Estimates, from a fitted model

For each compound: ML-estimated elastic modulus [GPa]; ML-estimated energy of formation [eV/atom]
osmium disilicide (OsSi2), 300 -0.39
Sr6Pr2V3P11, 90 -1.13
ZrCo0.8372Si0.0728, 130 -0.45
R3m Hf2OsMnAs2, 210 -0.76
Ti2Zr3C2Cl3, 120 -1.48
InRh0.03Ru0.97, 180 -0.08
Sc5Pd4, 100 -0.85
MgRuO3, 200 -1.90